Estimated by a model fitted to DFT

[ML-estimated HSE06] wurtzite AlN (P63mc), Ge on Al's site next to Mn on Al's site: complex binding energy (positive means attraction) for neutral pair from neutral constituents = 3.54 eV